According to ML-r2SCAN+rVV10 with HSE06 band edges, the Fm-3m Cu(100)/Pnma NdRhO₃(001) interface (remark: this method failed a lab check; 4f levels left out) has a ΦBp of 1.30 eV.

At the ML-r2SCAN, against HSE06's band edges level, the Ni_B defect in ScBO₃ in R-3c, No. 167 shows a distance of the deepest charge transition level from the closer band edge of 2.32 eV.